Estimates for ideal, clean interfaces

With ML-r2SCAN+rVV10, we obtain for F-43m AlSb(100) on Fd-3m ZnGa2O4(100) a work of separation W_sep of 2.45 J/m2.
With ML-r2SCAN+rVV10, we obtain for Pnma Ni2Si(001) on Fd-3m Lu2Ti2O7(110) (remark: this method failed a lab check: work of separation) a work of separation W_sep of 1.66 J/m2.
With ML-r2SCAN+rVV10, we obtain for a cubic LaP(100)/cubic RbMnF3(100) junction a work of separation W_sep of 1.46 J/m2.
With ML-r2SCAN+rVV10, we obtain for Cu(001) on SrVO3(110) (cubic perovskite structure) (remark: this method has passed no lab check, and failed one on pairs that react) a work of separation W_sep of 1.15 J/m2.
Calculations on a hexagonal Zr(0001)/double perovskite Ca3WO6(001) junction with ML-r2SCAN+rVV10 (remark: this method failed a lab check: work of separation) yield a work of separation W_sep of 2.31 J/m2.
With ML-r2SCAN+rVV10, we obtain for a spinel MgSc2S4(110)/tetragonal BaMoO4(101) junction a work of separation W_sep of 0.63 J/m2.
With ML-r2SCAN+rVV10, we obtain for a hexagonal PtSn(10-10)/FeB-type ZrGe(010) junction a work of separation W_sep of 1.78 J/m2.
Calculations on a β-Ta2N(11-2-1)/tetragonal TiSb2(110) junction with ML-r2SCAN+rVV10 yield a work of separation W_sep of 2.68 J/m2.
With ML-r2SCAN+rVV10, we obtain for a cubic TiN(100)/rhombohedral KLaS2(10-14) junction (remark: this method failed a lab check: work of separation) a work of separation W_sep of 0.6 J/m2.
With ML-r2SCAN+rVV10, we obtain for P63/mcm Hf5Si3(0001) on Fm-3m Pt(100) a work of separation W_sep of 6.39 J/m2.
With ML-r2SCAN+rVV10, we obtain for a Sr(111)/NaCl(001) (rock salt structure) stack (remark: this method failed a lab check: a work of adhesion's change between two substrates) a work of separation W_sep of 0.29 J/m2.
Calculations on a cubic NdB6(111)/cubic InP(110) junction with ML-r2SCAN+rVV10 (remark: this method failed a lab check: work of separation) yield a work of separation W_sep of 0.88 J/m2.
Calculations on F-43m AlP(111)B on Fm-3m Mg2Ge(111) with ML-r2SCAN+rVV10 yield a work of separation W_sep of 0.94 J/m2.
With ML-r2SCAN+rVV10, we obtain for a Na(110)/BaF2(110) (fluorite structure) stack (remark: this method failed a lab check: a work of adhesion's change between two substrates) a work of separation W_sep of 0.37 J/m2.
Calculations on a fcc Au(100)/monoclinic Ni3Sn4(100) junction with ML-r2SCAN+rVV10 yield a work of separation W_sep of 2.48 J/m2.
Calculations on a cubic TaIr3(100)/orthorhombic BaTiO3(100) junction with ML-r2SCAN+rVV10 (remark: this method failed a lab check: work of separation) yield a work of separation W_sep of 3.77 J/m2.